compound & space group & functional & single-crystal elastic constant C11 [GPa] \\
\hline
Cu$_8$SrZn$_4$ & No. 139 & ML-r2SCAN meta-GGA & 171 \\
La$_6$P$_3$S$_2$Te & No. 12 & ML-r²SCAN+rVV10 & 145 \\
AgCeF$_5$ & No. 88 & ML-r2SCAN meta-GGA & 122 \\
F$_7$RhY & No. 14 & ML-r2SCAN meta-GGA & 95 \\
Ge$_6$LaMn$_6$ & No. 191 & ML-r2SCAN meta-GGA & 226 \\
BaCaLuO$_4$ & No. 107 & ML-r²SCAN+U & 187 \\
Ag2GeF6 & P42/mnm & ML-r2SCAN meta-GGA & 57 \\
Ag$_3$SiZn$_2$ & No. 71 & ML-r2SCAN meta-GGA & 131 \\